{"compound": "TlGa31O48", "space_group": "P1", "method": "ML-DFT (r2SCAN)", "bulk modulus [GPa]": 210}
{"compound": "Ga0.33Ge0.24Sb0.15Se0.28 glass", "method": "ML-r2SCAN with HSE06's shift", "remark": "a learned potential made the glass; this method failed a lab check", "estimated Tauc gap [eV]": 0.63}
{"compound": "P4/nmm LaCuOSe(100) on Pnma LaRhO3(001), fit 3", "method": "ML-r2SCAN+rVV10 with HSE06 band edges", "valence offset (film less substrate) [eV]": 0.69}
{"compound": "Li2O(111) covered by Pd(001)", "method": "ML-r2SCAN+rVV10", "remark": "this method failed a lab check", "work of separation [J/m²]": 0.96}
{"compound": "3C-SiC(110) contacted by ScNi2", "method": "ML-r2SCAN with HSE06 band edges", "remark": "this method failed a lab check", "electron barrier [eV]": 0.60}
{"compound": "Ba4Mn2S7", "space_group": "Cmce", "system": "(201) surface", "method": "ML-r2SCAN+U", "surface energy [J/m2]": 0.50}
{"compound": "Hf2MoCo3", "space_group": "Immm", "method": "ML-DFT (r2SCAN)", "shear modulus [GPa]": 72}
{"compound": "lanthanum disulfide", "space_group": "P21/c", "system": "H in an interstitial position (H_i), in the growth that favours it most", "method": "ML-r2SCAN+rVV10 with HSE06 band edges", "remark": "further charges may be stable", "formation energy with Fermi level in mid gap [eV]": 1.26}